# Output of a DFT surrogate for possibly hypothetical materials (not first-principles results)

| compound | symmetry | case | functional | remark | result |
|---|---|---|---|---|---|
| InSe | P63/mmc | point defect At_Se, at the allowed chemical potentials that minimize its formation energy | ML-r²SCAN+rVV10 with HSE06 band edges | further charges may be stable | defect formation energy E^f for a mid-gap Fermi level 0.64 eV |
| Al5NaO8 | F-43m | point defect H_i | an ML model of the study of a defect (r²SCAN, against HSE06's band edges) | further charges may be stable | defect formation enthalpy at mid-gap EF under the growth conditions most favourable to the defect 1.43 eV |
| CdMgTeSe | R3m | point defect C_Te, at the allowed chemical potentials that minimize its formation energy | ML-r²SCAN+rVV10 with HSE06 band edges | further charges may be stable | defect formation energy E^f for a mid-gap Fermi level 3.91 eV |
| Ti4ZrPb5O15 | Cmm2 | point defect Ta_Ti, at the allowed chemical potentials that minimize its formation energy | ML-r²SCAN with HSE06 band edges | further charges may be stable | defect formation energy E^f for a mid-gap Fermi level -0.17 eV |
| TaLaO4 | P21/c | point defect Li_i | an ML model of the study of a defect (r²SCAN, against HSE06's band edges) | further charges may be stable | defect formation enthalpy at mid-gap EF under the growth conditions most favourable to the defect -0.89 eV |
| Lu4Ba3O9 | R-3m | point defect V_Lu, at the allowed chemical potentials that minimize its formation energy | ML-r²SCAN with HSE06 band edges | further charges may be stable | defect formation energy E^f for a mid-gap Fermi level 0.43 eV |
| MgCu2SiSe2S2 | Fmm2 | point defect Zn_Cu, at the allowed chemical potentials that minimize its formation energy | ML-r²SCAN with HSE06 band edges | further charges may be stable | defect formation energy E^f for a mid-gap Fermi level 0.93 eV |
| MnSe | F-43m | point defect H_i | an ML model of the study of a defect (r²SCAN, against HSE06's band edges) | further charges may be stable | defect formation enthalpy at mid-gap EF under the growth conditions most favourable to the defect 1.94 eV |